Machine-learning estimates, not calculations

Calculations on AlAs(100) (F-43m) deposited on CdS(100) (F-43m) with ML-r2SCAN+rVV10 yield an interfacial work of separation of 2.4 J m⁻². With ML-r2SCAN+rVV10, we obtain for Cr(110) on CrB-structured TaB(101) (remark: this method has passed no lab check, and failed one on pairs that react) an interfacial work of separation of 3.9 J m⁻². With ML-r2SCAN+rVV10, we obtain for VP(10-10) (P63/mmc) deposited on LuNiSb(100) (F-43m) (remark: this method failed a lab check: work of separation) an interfacial work of separation of 2.4 J m⁻². Calculations on ZrO2(111) (Fm-3m) deposited on GaN(111)A (F-43m) with ML-r2SCAN+rVV10 yield an interfacial work of separation of 2.2 J m⁻². Calculations on Hf5Al3N(0001) (P63/mcm) deposited on Hf2S(10-10) (P63/mmc) with ML-r2SCAN+rVV10 yield an interfacial work of separation of 2.9 J m⁻². With ML-r2SCAN+rVV10, we obtain for P2/c ScNbO4(110) on Pm-3m Sr3BiN(110) an interfacial work of separation of 1.3 J m⁻². Calculations on Ag3Sn(001) (Pmmn) deposited on Zr5Te4(110) (I4/m) with ML-r2SCAN+rVV10 yield an interfacial work of separation of 1 J m⁻². Calculations on ScAl3(100) (Pm-3m) deposited on TmAu(100) (Pm-3m) with ML-r2SCAN+rVV10 yield an interfacial work of separation of 2.6 J m⁻². With ML-r2SCAN+rVV10, we obtain for P6/mmm NbB2(10-11) on Fddd RuAl2(001) (remark: this method failed a lab check: work of separation) an interfacial work of separation of 2.8 J m⁻². With ML-r2SCAN+rVV10, we obtain for FeCo(110) (Pm-3m) deposited on MgPd(110) (Pm-3m) an interfacial work of separation of 3.3 J m⁻². With ML-r2SCAN+rVV10, we obtain for Y2BiO2(001) (I4/mmm) deposited on PtSn2(110) (Fm-3m) an interfacial work of separation of 2.3 J m⁻². With ML-r2SCAN+rVV10, we obtain for Nb5Se4(100) (I4/m) deposited on Zn2V2O7(110) (C2/m) (remark: this method failed a lab check: work of separation) an interfacial work of separation of 0.8 J m⁻². Calculations on Ba2NF(0001) (R-3m) deposited on SnO2(100) (P42/mnm) with ML-r2SCAN+rVV10 yield an interfacial work of separation of 1.3 J m⁻². With ML-r2SCAN+rVV10, we obtain for Rh(111) (Fm-3m) deposited on Cu2ZnGeSe4(101) (I-42m) (remark: this method failed a lab check: work of separation) an interfacial work of separation of 2.5 J m⁻². Calculations on Ag(111) (Fm-3m) deposited on Cu2GeTe3(101) (Imm2) with ML-r2SCAN+rVV10 yield an interfacial work of separation of 1.2 J m⁻². With ML-r2SCAN+rVV10, we obtain for P63/mmc Mg(0001) on Fd-3m HfMo2(100) an interfacial work of separation of 2.7 J m⁻². With ML-r2SCAN+rVV10, we obtain for CoGe(001) (C2/m) deposited on La3TaO7(001) (Cmcm) (remark: this method failed a lab check: work of separation) an interfacial work of separation of 1.8 J m⁻². Calculations on Tc(0001) (P63/mmc) deposited on RuIn3(101) (P42/mnm) with ML-r2SCAN+rVV10 (remark: this method failed a lab check: work of separation) yield an interfacial work of separation of 2.8 J m⁻². With ML-r2SCAN+rVV10, we obtain for Fm-3m PtSn2(111) on F-43m VFeSb(110) (remark: this method failed a lab check: work of separation) an interfacial work of separation of 1.9 J m⁻². Calculations on TlInTe2(110) (I4/mcm) deposited on HgF2(111) (Fm-3m) with ML-r2SCAN+rVV10 yield an interfacial work of separation of 1.3 J m⁻². With ML-r2SCAN+rVV10, we obtain for Zr5Al3C(10-10) (P63/mcm) deposited on Ac(100) (Fm-3m) an interfacial work of separation of 2.1 J m⁻². Calculations on BaF2(111) (Fm-3m) deposited on SrCaGe(100) (Pnma) with ML-r2SCAN+rVV10 yield an interfacial work of separation of 0.4 J m⁻². With ML-r2SCAN+rVV10, we obtain for LaPb3(111) (Pm-3m) deposited on Ba3SnO(111) (Pm-3m) an interfacial work of separation of 1.3 J m⁻². With ML-r2SCAN+rVV10, we obtain for Ti(10-10) (P63/mmc) deposited on Pt(100) (Fm-3m) an interfacial work of separation of 6.5 J m⁻².